Estimated by a model fitted to DFT

With ML-r²SCAN+rVV10, we obtain for SrTiO3(110) with a Ca3AsN(100) overlayer a separation work of 0.83 J m⁻². With ML-r²SCAN+rVV10, we obtain for KTaO3(110) with a Sn(100) overlayer (remark: this method failed a lab check: a work of adhesion's change between two substrates) an ideal work of separation (W_sep) of 0.56 J m⁻².